Output of a DFT surrogate for possibly hypothetical materials (not simulated directly):

- Zr3Nb6Tl4O19 in P4_2/mnm: ML-DFT (r2SCAN) absorption cross section per unit volume of a small sphere in water from 700 to 1350 nm 10 μm²/μm³
- Sr5Ag3 in I4/mcm: ML-DFT (r2SCAN) absorption cross section per unit volume of a small sphere in water from 700 to 1350 nm 5.8 μm²/μm³
- Sc4MnCu2Zn in R-3m: ML-DFT (r2SCAN) absorption cross section per unit volume of a small sphere in water from 700 to 1350 nm 10 μm²/μm³
- Hf6PtBi2 in P-62m: ML-DFT (r2SCAN) absorption cross section per unit volume of a small sphere in water from 700 to 1350 nm 4.3 μm²/μm³
- Sr2Rh4Ga3Sc in P-4m2: ML-DFT (r2SCAN) absorption cross section per unit volume of a small sphere in water from 700 to 1350 nm 5.7 μm²/μm³
- Ca8Au2Ga in Cm: ML-DFT (r2SCAN) absorption cross section per unit volume of a small sphere in water from 700 to 1350 nm 6.5 μm²/μm³
- Zn32CuPt4N7 in P-3m1: ML-DFT (r2SCAN) absorption cross section per unit volume of a small sphere in water from 700 to 1350 nm 5.3 μm²/μm³
- ErZn in Pm-3m: ML-DFT (r2SCAN) absorption cross section per unit volume of a small sphere in water from 700 to 1350 nm 6.2 μm²/μm³
- Ti7Nb7Cu2C8Se7 in P1: ML-DFT (r2SCAN) absorption cross section per unit volume of a small sphere in water from 700 to 1350 nm 5.8 μm²/μm³
- Sr3Ca6Bi6P2 in I4/mmm: ML-r2SCAN+rVV10 absorption cross section per unit volume of a small sphere in water from 700 to 1350 nm 10 μm²/μm³
- Ti2MoSi6 in C222: ML-DFT (r2SCAN) absorption cross section per unit volume of a small sphere in water from 700 to 1350 nm 4.8 μm²/μm³
- Sc2PtAgO in P1: ML-DFT (r2SCAN) absorption cross section per unit volume of a small sphere in water from 700 to 1350 nm 7.6 μm²/μm³